Surrogate-model predictions

ML-HSE06 hybrid DFT predicts that the S-Sr pair (SC–SrC) in 3C-SiC (remark: shallow levels aren't counted) has an ε(+4/+3) − Ev of 0.12 eV. ML-predicted HSE06 hybrid DFT gives the Be-Ge pair (BeSi–GeSi) in α-quartz SiO2 (remark: shallow levels aren't counted) an ε(0/-1) − Ev of 2.15 eV. surrogate HSE06 hybrid DFT gives the Mo-Si pair (MoHf–SiHf) in polar orthorhombic HfO2 in Pca2_1, no. 29 (remark: shallow levels aren't counted) an ε(-2/-3) − Ev of 5.22 eV. surrogate HSE06 hybrid DFT predicts that the C-Nb pair (CN–NbAl) in AlN (remark: shallow levels aren't counted) has an ε(+2/+1) − Ev of 0.05 eV.